ML estimates for known or invented materials:

Task: estimate the ML-r²SCAN result for monoclinic La4GeS6O2 [#6].
Answer: zero-point energy correction 39.2 meV/atom

Q: What does ML-r²SCAN give for orthorhombic CsHSi2O5 [#62]?
A: The zero-point energy correction is 108 meV/atom.

Task: estimate the ML-r2SCAN+U result for hexagonal Mg2Tc3O8 [#186].
Answer: zero-point energy correction 74.4 meV/atom

Q: What does ML-r²SCAN give for monoclinic CaGa2SiO6 [#15]?
A: The zero-point energy correction is 78 meV/atom.

Q: What does ML-r2SCAN+rVV10 give for orthorhombic HgBe2Se2S [#36]?
A: The zero-point energy correction is 49.2 meV/atom.

Q: What does ML-r²SCAN give for tetragonal Mo2Co2GaSb [#122]?
A: The zero-point energy correction is 38.5 meV/atom.

Q: What does ML-r²SCAN give for Mg3SrO4 [Cmmm]?
A: The zero-point energy correction is 61.2 meV/atom.

Task: estimate the ML-r2SCAN+rVV10 result for triclinic NaMg2AlSe4 [#2].
Answer: zero-point energy correction 33.9 meV/atom

Task: estimate the ML-r²SCAN result for cubic Sc13MoN9 [#229].
Answer: zero-point energy correction 61.5 meV/atom

Q: What does ML-r²SCAN give for trigonal K2Pt(GeN)6 [#162]?
A: The zero-point energy correction is 60.8 meV/atom.

Task: estimate the ML-r²SCAN result for langasite-type Sr3Ga2Ge4O14.
Answer: zero-point energy correction 69.1 meV/atom

Q: What does ML-r²SCAN give for cubic Zr7Ti15Ga9Ir [#229]?
A: The zero-point energy correction is 32.7 meV/atom.

Task: estimate the ML-r²SCAN result for tetragonal SrGa2Si2 [#139].
Answer: zero-point energy correction 32.3 meV/atom

Q: What does ML-r²SCAN give for orthorhombic LaRhAl4 [#63]?
A: The zero-point energy correction is 37.9 meV/atom.

Q: What does ML-r²SCAN give for CsCl-type HfRh?
A: The zero-point energy correction is 18.5 meV/atom.

Q: What does ML-r²SCAN give for Dy2Ru2O7 [Fd-3m]?
A: The zero-point energy correction is 64.8 meV/atom.

Task: estimate the ML-r2SCAN+U result for orthorhombic Mn2O3F [#63].
Answer: zero-point energy correction 72.0 meV/atom

Q: What does ML-r²SCAN give for Na6O(PO4)I [F-43m]?
A: The zero-point energy correction is 58.8 meV/atom.

Q: What does ML-r2SCAN+rVV10 give for triclinic AgCo2F12 [#2]?
A: The zero-point energy correction is 54.9 meV/atom.

Q: What does ML-r2SCAN+rVV10 give for trigonal SrBr2 [#164]?
A: The zero-point energy correction is 18.7 meV/atom.

Task: estimate the ML-r²SCAN result for cubic Mg6Ni16As7 [#225].
Answer: zero-point energy correction 34.3 meV/atom

Task: estimate the ML-r²SCAN result for rhombohedral RbDyO2 [#166].
Answer: zero-point energy correction 44.1 meV/atom

Q: What does ML-r²SCAN give for orthorhombic Y6Ru5Rh [#65]?
A: The zero-point energy correction is 26.0 meV/atom.

Q: What does ML-r²SCAN give for cubic SnP2O7 [#205]?
A: The zero-point energy correction is 97 meV/atom.

Q: What does ML-r2SCAN+rVV10 give for monoclinic MnAg4SeS2 [#14]?
A: The zero-point energy correction is 24.5 meV/atom.

Task: estimate the ML-r²SCAN result for monoclinic Ca2B2O2S3 [#12].
Answer: zero-point energy correction 76 meV/atom

Task: estimate the ML-r²SCAN result for tetragonal SrGaGeF [#129].
Answer: zero-point energy correction 30.5 meV/atom

Task: estimate the ML-r2SCAN+rVV10 result for monoclinic LiInGa4Te8 [#5].
Answer: zero-point energy correction 24.8 meV/atom

Q: What does ML-r²SCAN give for tetragonal K2PdSi5S12 [#140]?
A: The zero-point energy correction is 50.1 meV/atom.

Q: What does ML-r²SCAN give for orthorhombic Ni3SrO4 [#65]?
A: The zero-point energy correction is 57.5 meV/atom.

Task: estimate the ML-r²SCAN result for AuRuTeO6 [P-31c].
Answer: zero-point energy correction 65.7 meV/atom

Q: What does ML-r²SCAN give for triclinic Mg2GaAsWSe7 [#2]?
A: The zero-point energy correction is 29.3 meV/atom.